Estimated by a model fitted to DFT

Ag(001) on ZrO2(110) (polar orthorhombic hafnia structure) was studied in ML-r2SCAN+rVV10 (remark: this method failed a lab check: a work of adhesion's change between two substrates), where its interface separation energy equals 0.9 J m-2. Within ML-r2SCAN+rVV10, Fm-3m HfN(100) on Fm-3m HfC(100) is found to have a work of separation per unit area of 4.4 J m-2. Within ML-r2SCAN+rVV10, hexagonal Y5Ge3(10-10) on top of monoclinic Pt6Si5(001) is found to have a work of separation per unit area of 3.3 J m-2. Within ML-r2SCAN+rVV10, TiAl(101) on YVO4(100) (zircon structure) (remark: this method failed a lab check: a work of adhesion's change between two substrates) is found to have an interface separation energy of 1.6 J m-2. Within ML-r2SCAN+rVV10, rhombohedral Mo3Te4(01-12) on top of trigonal Ta2N(10-10) is found to have a work of separation per unit area of 1.7 J m-2. Within ML-r2SCAN+rVV10, F-43m InSb(110) on Pm-3m Ca3PN(110) is found to have a work of separation per unit area of 1.1 J m-2. Within ML-r2SCAN+rVV10, cubic LaPb3(111) on top of hexagonal CdS(10-10) (remark: this method failed a lab check: work of separation) is found to have a work of separation per unit area of 0.8 J m-2. Within ML-r2SCAN+rVV10, cubic CdSe(100) on top of cubic BaSnO3(100) is found to have a work of separation per unit area of 1.2 J m-2. Within ML-r2SCAN+rVV10, P6/mmm ZrB2(11-20) on I4/mmm OsAl2(101) (remark: this method failed a lab check: work of separation) is found to have a work of separation per unit area of 3.8 J m-2. cubic Ba3SnO(110) on top of tetragonal TaP(103) was studied in ML-r2SCAN+rVV10, where its work of separation per unit area equals 1.1 J m-2. cubic V(110) on top of tetragonal AgAlTe2(110) was studied in ML-r2SCAN+rVV10 (remark: this method failed a lab check: work of separation), where its work of separation per unit area equals 2.2 J m-2. Within ML-r2SCAN+rVV10, W(100) [Pm-3n] on top of rhombohedral Sb2Te2Se(0001) (remark: this method failed a lab check: work of separation) is found to have a work of separation per unit area of 2.4 J m-2.